{"compound": "rhombohedral Au3Pd2Ga4In3", "space_group": "R-3c, no. 167", "method": "ML-r²SCAN", "R at λ = 550 nm [%]": 71.4}
{"compound": "monoclinic Sc2Ca3Sb4", "space_group": "C2/m, no. 12", "method": "ML-r²SCAN", "R at λ = 550 nm [%]": 40.0}
{"compound": "hexagonal LaGeCo", "space_group": "P-6m2, no. 187", "method": "ML-r²SCAN", "R at λ = 550 nm [%]": 46.8}
{"compound": "orthorhombic Fe5Ta6Ti", "space_group": "Immm, no. 71", "method": "ML-r²SCAN", "R at λ = 550 nm [%]": 56.1}
{"compound": "orthorhombic NiGa2Ru3", "space_group": "Cmmm, no. 65", "method": "ML-r²SCAN", "R at λ = 550 nm [%]": 53.0}
{"compound": "Li2Rh12Si7", "space_group": "P-6", "method": "ML-r²SCAN", "R at λ = 550 nm [%]": 53.9}
{"compound": "Ba13GaP2PtAu6", "space_group": "P4mm", "method": "ML-r²SCAN", "R at λ = 550 nm [%]": 34.1}
{"compound": "Mg6Ir7Tl16", "space_group": "Fm-3m", "method": "ML-r²SCAN", "R at λ = 550 nm [%]": 54.8}
{"compound": "rhombohedral Al2Pd4MgZr", "space_group": "R-3m, no. 166", "method": "ML-r²SCAN", "R at λ = 550 nm [%]": 47.4}
{"compound": "rhombohedral Ni2AsTe2", "space_group": "R-3m, no. 166", "method": "ML-r2SCAN+rVV10", "R at λ = 550 nm [%]": 58.9}
{"compound": "tetragonal PdGe2SiP4", "space_group": "I-42m, no. 121", "method": "ML-r²SCAN", "R at λ = 550 nm [%]": 43.9}
{"compound": "rhombohedral Zn16OsTi2", "space_group": "R3m, no. 160", "method": "ML-r²SCAN", "R at λ = 550 nm [%]": 51.6}
{"compound": "orthorhombic La2Y6Si16Ni4Rh3", "space_group": "Fmm2, no. 42", "method": "ML-r²SCAN", "R at λ = 550 nm [%]": 48.1}
{"compound": "tetragonal Pd6CoGe", "space_group": "P4/mmm, no. 123", "method": "ML-r²SCAN", "R at λ = 550 nm [%]": 64.3}
{"compound": "hexagonal Zn4Ni6La", "space_group": "P-6m2, no. 187", "method": "ML-r²SCAN", "R at λ = 550 nm [%]": 59.9}
{"compound": "tetragonal AgNbMnPt", "space_group": "P4mm, no. 99", "method": "ML-r²SCAN", "R at λ = 550 nm [%]": 57.6}